Predictions of a model fitted to DFT for known or invented materials

ML-r2SCAN predicts that Ba2GeF7 [C2/c] (remark: without LO-TO splitting) has a highest Γ-point phonon frequency of 583 1/cm. ML-r2SCAN gives the (02-21) facet of Nb$_{20}$Se$_7$ [R-3] a surface energy σ of 1.68 J m-2.